Rough figures, taken from calculations and perturbed at random

Calculations on a missing cadmium atom paired with a cadmium vacancy in zinc-blende CdTe with approximate HSE06 (remark: v_Cd–v_Cd(0) can rearrange into a lower defect; the host may rearrange around v_Cd–v_Cd(0); v_Cd–v_Cd can rearrange into a lower defect) yield a binding energy for all-neutral constituents of 0.37 eV.

Calculations on Y on the Al sublattice directly beside C on the O sublattice in corundum (Al2O3) with approximate HSE06 (remark: C_O–Y_Al(-2) has rearranged away from the named sites) yield a binding energy of the complex formed via C_O(-2) + Y_Al(0) → C_O–Y_Al(-2) of 0.78 eV.

With approximate HSE06, we obtain for the first-neighbour pair formed by Ta at a site normally held by Hf and the N-on-O substitution in HfZrO4 in Pc (an ordered alloy) (remark: some electrons of N_O–Ta_Hf(-4) may be the host's own; some electrons of N_O–Ta_Hf(-5) may be the host's own; N_O–Ta_Hf(-5) may not be converged) a E(-4/-5) − E_VBM of 5.83 eV.

Calculations on migration of interstitial Pt in ZrSiO4 in I41/amd (zircon-type, charge 0) with approximate r2SCAN yield a migration barrier (along [0 0 1]) of 0.56 eV.

Calculations on a missing oxygen atom beside germanium on the yttrium site in bixbyite Y2O3 with approximate HSE06 yield a binding energy of the complex formed via Ge_Y(-1) + v_O(0) → Ge_Y–v_O(-1) of 1.09 eV.

With approximate HSE06, we obtain for boron at a silicon site next to tin replacing a silicon atom in quartz (SiO2) in P3221 (remark: the host may rearrange around B_Si–Sn_Si(-3); B_Si–Sn_Si(-3) may not be converged) a transition level above valence band (-1/-3) of 7.28 eV.

With approximate HSE06, we obtain for the 1NN complex of Al on the Ge sublattice with the F_i defect in diamond-cubic Ge in Fd-3m a fixed-charge binding energy for Al_Ge(-1) + F_i(+1) → Al_Ge–F_i(0) of 1.6 eV.

With approximate HSE06, we obtain for Nb occupying one Zr site directly beside the Hf-on-Zr substitution in monoclinic ZrO2 in P21/c a binding energy (positive if they attract) (Hf_Zr(0) + Nb_Zr(0) → Hf_Zr–Nb_Zr(0)) of -0.39 eV.

Calculations on an interstitial Li atom and the C-on-O substitution on neighbouring sites in beta-Ga2O3 in C2/m with approximate HSE06 (remark: the host may rearrange around C_O–Li_i(+3)) yield a transition level above valence band (+3/+1) of 2.46 eV.

Calculations on the N-on-Si substitution adjacent to the Al-on-Si substitution in silicon with approximate HSE06 yield a ε(0/-1) referenced to the valence band edge of 0.91 eV.

Calculations on a complex of Ga replacing a Si atom and an O atom at an interstitial site in 4H-SiC in P63mc with approximate HSE06 yield a pair binding energy at total charge -1 of -0.48 eV.

With approximate HSE06, we obtain for Ag on Zn's site next to Mg on Zn's site in wurtzite ZnO an energy of the 0/-1 transition above the valence band top of 0.92 eV.